Approximate values: calculated results with some random noise added.

In this work, the solute–vacancy pair binding energy (negative = repulsive) for Ge migration by the vacancy mechanism in Rh (Fm-3m, fcc, on Rh's site, paired with a vacancy of Rh) at the approximate r²SCAN level is 0.2 eV.
For reference, the approximate r2SCAN with HSE06 band edges p-type Schottky barrier height for Nb on BeTe(001) (remark: this method failed a lab check: a barrier's change between two contacts on one III–V crystal; this method failed a lab check: a barrier's change between two nitrides or other such compounds on Si or Ge) is about 0.21 eV.
The short answer is that the approximate r2SCAN with HSE06 band edges p-type Schottky barrier height for the V3Rh/N-terminated diamond(111) metal-semiconductor junction (remark: this method failed its lab check) is about 1.8 eV.
Result for the Cd–vacancy pair moving on the Zn sublattice in zinc-blende ZnTe (F-43m, 2- charge state), approximate r²SCAN level, maximum E_saddle among steps that move the dopant: about 1.12 eV.
Here the partitioning energy (bulk Ge minus bulk Si0.25Ge0.75) for the Ge/Si0.25Ge0.75(001) heterojunction with an interfacial Ge or Si atom replaced by In (1.59 x 10^14 cm^-2) (remark: the alloy is an ordered stand-in) is given by approximate HSE as about -0.11 eV.
Here the average segregation energy per defect for a Σ3(112) grain boundary in W with O in hole 1 is given by approximate r2SCAN (Ansatz, on a learned potential's structure, mesh ang: 32) as -1.00 eV.
The approximate r²SCAN functional places the 3D migration energy barrier E_m for the O–vacancy pair moving on the N sublattice in zinc-blende boron nitride (F-43m, 2+ charge state) (remark: The guest and the vacancy have formal charges of one sign, so they may repel, and be kept together only by the definition) at about 7.02 eV.
The value we adopt for the approximate r²SCAN E(+1/0) - E_VBM of the C–F complex (C_i–F_i) in 4H-silicon carbide (remark: the host may rearrange around C_i–F_i(+1); the host may rearrange around C_i–F_i(0)) is about 1.1 eV.
For reference, the approximate HSE binding energy of the complex for E_F at midgap (positive = bound) for Li on Mg's site next to Ti on Mg's site in MgO (Fm-3m) is about 0.71 eV.
Our approximate r²SCAN estimate of the minimum energy found with respect to the nearest pair for charge +4 and defect–defect distance 4.33 Å for a vacancy of O next to a vacancy of O in bixbyite In2O3 (Ia-3) is about 0.09 eV.
Within the approximate HSE approximation, the E_CBM - E(-1/-2) for Sr on Zr's site next to a vacancy of O in monoclinic ZrO2 (P21/c) takes the value 0.77 eV.
For the hexagonal ZnS(0001)A [4H polytype]/CaI2(0001) heterojunction, the approximate r2SCAN+rVV10 with HSE06 band edges electron barrier from CaI2 into ZnS is -0.6 eV.
Checked the approximate r²SCAN E(+3/+1) - E_VBM for the Ti–vacancy complex (TiIn–VO) in bixbyite indium oxide (Ia-3) and got about 1.67 eV.
According to approximate r2SCAN+rVV10 with HSE06 band edges, the electron barrier from WS2 into ZrSeS for a bilayer with ZrSeS on top of WS2 equals about -1.01 eV.
The approximate r²SCAN functional places the binding energy of the complex for C_N⁻¹ + Mn_Ga⁰ → (C_N–Mn_Ga)⁻¹ (positive = bound) for the C–Mn complex (CN–MnGa) in wurtzite gallium nitride (P6_3mc) at about 0.56 eV.
[approximate r²SCAN] The [0 0 1] migration barrier for Al migration by the interstitial mechanism in GeO2 (P3121, α-quartz, charge +3) is 0.03 eV.
The approximate HSE binding energy of the complex for La_Al⁰ + Y_Al⁰ + e⁻ → (La_Al–Y_Al)⁻¹ (positive = bound) for the La–Y complex (LaAl–YAl) in alpha-alumina (R-3c) is 0.84 eV.
